rhombohedral Sc6TeO12 (R-3); ML-DFT (r2SCAN); electronic permittivity 4.30
CaAuF5 (P-1); ML-hybrid DFT (HSE06); electronic permittivity 2.26
monoclinic ordered GePdSe1.5S1.5 (C2/m); ML-r²SCAN and r²SCAN+rVV10; electronic permittivity 7.99
monoclinic BaCaMnWF10 (P2_1/c); ML-r²SCAN+U+rVV10 and HSE06; electronic permittivity 2.31
monoclinic Ga3LaN4 (Cm); ML-hybrid DFT (HSE06); electronic permittivity 5.84
Cu2InAlO3S (P1); ML-DFT (r2SCAN); electronic permittivity 5.96
trigonal LiCaAsO4 (P31c); ML-DFT (r2SCAN); electronic permittivity 2.83
Sc4TeSeO12 (Fmm2); ML-DFT (r2SCAN); electronic permittivity by r2SCAN 4.30